Machine-learning estimates, not calculations

| Formula | Functional | Remark | Work of separation [J/m^2] |
|---|---|---|---|
| P-6m2 NbN(10-10) on Pmc21 ScAlN2(010) [wurtzite (10-10)] | ML-r2SCAN+rVV10 | this method failed a lab check: work of separation | 2.18 |
| ScB<sub>2</sub>(11-20) (P6/mmm)/NbAs(001) (I4<sub>1</sub>md) interface | ML-r2SCAN+rVV10 | - | 4.62 |
| Co<sub>2</sub>FeAl(110) (Fm-3m)/ZrAl<sub>3</sub>(101) (I4/mmm) interface | ML-r2SCAN+rVV10 | - | 3.35 |
| Pm-3m LiTl(111) on Fd-3m LiZn(110) | ML-r2SCAN+rVV10 | - | 1.35 |
| HfGe<sub>2</sub>(010) (Cmcm)/CuSe<sub>2</sub>(010) (Pnnm) interface | ML-r2SCAN+rVV10 | - | 2.03 |
| TiN(001)/NbC(110) (rock salt type) stack | ML-r2SCAN+rVV10 | this method has passed no lab check, and failed one on pairs that react | 2.77 |
| Fm-3m TaC(100) on Fm-3m Xe(111) | ML-r2SCAN+rVV10 | this method failed a lab check: work of separation | 0.32 |
| SrPd<sub>5</sub>(10-10) (P6/mmm)/GaN(111)A (F-43m) interface | ML-r2SCAN+rVV10 | this method failed a lab check: work of separation | 3.48 |
| Si(110) (Fd-3m)/NaYS<sub>2</sub>(10-14) (R-3m) interface | ML-r2SCAN+rVV10 | - | 0.78 |
| TmIn<sub>3</sub>(110) (Pm-3m)/MnO(100) (Fm-3m) interface | ML-r2SCAN+rVV10 | this method failed a lab check: work of separation | 1.22 |
| Fe(110) (Im-3m)/La<sub>2</sub>BiO<sub>2</sub>(103) (I4/mmm) interface | ML-r2SCAN+rVV10 | - | 1.86 |
| NbSb<sub>2</sub>(10-1) (C2/m)/NbGa<sub>3</sub>(001) (I4/mmm) interface | ML-r2SCAN+rVV10 | - | 1.75 |
| Cu<sub>3</sub>TaTe<sub>4</sub>(110) (P-43m)/InAs(110) (F-43m) interface | ML-r2SCAN+rVV10 | - | 0.63 |
| Cu<sub>2</sub>SnTe<sub>3</sub>(010) (Imm2)/AgAlTe<sub>2</sub>(110) (I-42d) interface | ML-r2SCAN+rVV10 | this method failed a lab check: work of separation | 0.82 |
| Ni<sub>3</sub>N(10-11) (P6<sub>3</sub>22)/FeAl<sub>6</sub>(100) (Cmcm) interface | ML-r2SCAN+rVV10 | - | 4.44 |
| In(101)/Pd<sub>2</sub>Si(11−21) (Fe2P type) stack | ML-r2SCAN+rVV10 | this method has passed no lab check, and failed one on pairs that react | 1.82 |